Machine-learning estimates, not calculations

## YCu₅ (101̄0) (P6/mmm) on top of YPt₃ (100) (Pm3̄m)
ML-r2SCAN+rVV10 results
ideal work of separation: 4.38 J m-2